Formula  Theory  Remark  Band offset VBM(first layer) − VBM(second layer) [eV]
β-AlGaO3/β-Al0.25In0.25Ga1.5O3 on β-Ga2O3(001)  an ML model of a dielectric-dependent hybrid with spin–orbit coupling  this method failed a lab check  -0.1
β-Ga1.5In0.5O3/β-Al0.5In0.25Ga1.25O3 interface grown on β-Al0.5In0.5GaO3(001)  an ML model of a dielectric-dependent hybrid with spin–orbit coupling  this method failed a lab check  0.0
SrHf0.75Zr0.25O3/PbGe0.75Ti0.25O3 interface grown on SrZr0.25Hf0.75O3(001)  an ML model of a dielectric-dependent hybrid with spin–orbit coupling  this method failed a lab check  -1.4
BiScO3/NaSb0.75Ta0.25O3 interface grown on BaZrO3(001)  an ML model of a dielectric-dependent hybrid with spin–orbit coupling  this method failed a lab check  0.8